Neural-network predictions for possibly hypothetical materials.

* NaPaF$_{6}$ in P4$_{2}$/m, neutral vacancy on the F sublattice (V$_{F}$), fluorine chemical potential at its upper limit: ML-r²SCAN+rVV10 formation energy of the unrelaxed defect 5.6 eV